However they are worded, all statements below give machine-learned estimates of the named method's results, not calculations or measurements. Some random noise has been added.

For rock salt-type KCl(001) covered first with S at 0.13 monolayer coverage and then with Ir(111) (remark: not checked against measurements), the relaxed interfacial work of separation at the ML-r2SCAN level of theory is 0.2 J/m².
Density functional theory with ML-r2SCAN puts the dopant segregation energy (positive if the dopant prefers the semiconductor interior to every interface site) for Ta on SiGe(110) with a substitutional Te atom at the interface (remark: an idealized interface) at -2.26 eV.
Result for zinc-blende CdTe containing interstitial Pd and the Hf_i defect as nearest neighbours, ML-HSE06 level, pair binding energy (neutral charge states, negative if unbound): 1.7 eV.
For the dopant-decorated vacancy Se3V in Si (Fd-3m) with one O atom in an interstitial position attached, the ML-HSE06 interstitial binding energy (relative to the existing neutral cluster and a distant neutral interstitial, positive if bound) is about 1.0 eV.
The ML-r2SCAN prediction for the interfacial segregation energy (energy at the preferred interface site, taking the semiconductor interior as zero) of Ru at an interstitial site placed at the BaSi (relaxed from COD 2311051)-on-Si(001) interface (remark: an idealized interface) is about -0.5 eV.
For a defect pair in HfZrO4 with an extra F atom between lattice sites next to the Mg-on-Hf substitution (remark: all defects neutral), the binding energy expected from ML-HSE06 is 0.5 eV.
Next is Au(111) in contact with CuAl2-type Ta2Si(112) across an interface containing H at 11.4 atoms per nm² (remark: this method has passed no lab check, and failed one on pairs that react), where ML-r2SCAN+rVV10 puts the relaxed work of separation at 1.7 J/m2.
Our ML-HSE06 estimate of the neutral-state binding energy for the nearest-neighbour pair of Al occupying one Si site and a substitutional La atom in silicon is about 1.4 eV.
With exchange and correlation described by ML-HSE06, the total neutral-cluster binding energy for a vacancy whose nearest neighbours include two Se and one Mg in germanium is 5.9 eV.
What does ML-r2SCAN+rVV10 give for the relaxed separation work (lower of the values for leaving the impurity on the film or on the substrate) of CoAl(110) on C54-type TiSi2(111) with an amount of F equivalent to 0.25 ML trapped beneath the film (remark: this method has passed no lab check, and failed one on pairs that react)? 2.5 J/m².
For the defect-pair binding energy of the 1NN complex of the Ni_Mo substitutional defect with Ba at a site normally held by Mo in monolayer MoSe2 (remark: all defects neutral), ML-HSE06 yields 1.6 eV.
We consider the interface between Pd(111) and Zr-ended ZrB2(0001) (aluminium diboride structure) containing C impurities at 3.3e14 cm⁻² (remark: not checked against measurements), for which the ML-r2SCAN relaxed adhesion energy (work per area to split the interface, minimized over which surface keeps the impurity) is 4.3 J/m2.
Density functional theory with ML-r2SCAN puts the relaxed work of separation for an interface holding O at an areal density of 5.0 nm^-2 between Cu(001) and TiO2-ended BaTiO3(001) (cubic perovskite structure) (remark: not checked against measurements) at 0.9 J/m2.
The neutral-state binding energy for the Fe interstitial immediately neighbouring the B_Si substitutional defect in SiGe, ordered as zinc blende (the real alloy is random), according to ML-HSE06, is 1.1 eV.
System: Mg on the Ge sublattice paired with Ba substituting for Ge at nearest-neighbour distance in germanium; functional: ML-HSE06; association energy (energy released on pairing, with all species neutral): about 1.7 eV.
Next is the nearest-neighbour pair of interstitial Cl and interstitial W in bixbyite In2O3, where ML-HSE06 puts the pair dissociation energy (energy needed to split the neutral pair into isolated neutral defects) at 4.1 eV.
